Estimates, from a fitted model

Each compound, then its ML-estimated incompressibility [GPa]
ZrGe (zirconium monogermanide) | 130
Ti2Sn4F | 88
Al2W3C | 258
K3BiP4O12 | 36.8
Ca3SnF10 | 69
RbAlSe2 | 19.1
Tb2SrFe2S7 | 66
ZnN2 | 80
NbAlMo | 199
RbSmFe4As4 | 61
Cd2.99Y0.01Sb2 (P-3m1) | 43.8
Hf0.95Ta0.05C0.967 | 248
K2IBr | 13.6
Rb2As3 | 16.4
Tb1.96La0.04OS2 | 100
Rb2RuBr6 | 14.0
CoCl3 (cobalt(III) chloride) | 23.1
AlCrAs3 | 77
RuSb3 | 103
Mg2Si0.2C0.8 | 83
K2Ce(VO4)2 | 47.1
NdNb2Si2 | 123
ZrNi2O4 | 182
HoZn3Ge3As7 | 68